Calculated results with some random noise added

We ran approximate HSE06 on interstitially diffusing Li with charge +1 in LaAlO3 (space group R-3c) (rhombohedral) and found that its migration barrier (in all three dimensions) is 0.47 eV.

When a complex of the F_O substitutional defect and interstitial H at nearest-neighbour separation in zircon (ZrSiO4) is calculated with approximate HSE06, the charge-conserving binding energy for F_O(+1) + H_i(-1) → F_O–H_i(0) is 1.24 eV.

We ran approximate HSE06 on Al on Hf's site next to Mg on Hf's site in polar orthorhombic HfO2 and found that its Fermi-level-dependent binding energy at mid-gap is 0.15 eV.

When C on Ge's site next to interstitial H in germanium is calculated with approximate HSE06, the transition level below conduction band (0/-1) is 0 eV.

When the As_Ge substitutional defect in the first coordination shell of a vacancy on the Ge sublattice in rutile GeO2 (space group P42/mnm) is calculated with approximate HSE06 (remark: As_Ge–v_Ge can rearrange into a lower defect; v_Ge can rearrange into a lower defect), the binding energy evaluated at mid-gap is 1.84 eV.

When the O monovacancy paired with Zr on the In sublattice at nearest-neighbour distance in bixbyite In2O3 is calculated with approximate HSE06, the binding energy of the neutral pair is -0.41 eV.

When Ga occupying one Hf site next to Al occupying one Zr site in Hf0.5Zr0.5O2 in hafnia's polar orthorhombic form, with Hf and Zr in alternate (001) planes is calculated with approximate HSE06 (remark: some electrons of Al_Zr–Ga_Hf(-4) may be the host's own; the host may rearrange around Al_Zr–Ga_Hf(-4)), the transition level above valence band (-2/-4) is 5.46 eV.

We ran approximate HSE06 on tin on the gallium site paired with interstitial hydrogen in InGaZnO4 (space group P2/m) (an ordered alloy) and found that its binding energy of the neutral pair is -0.48 eV.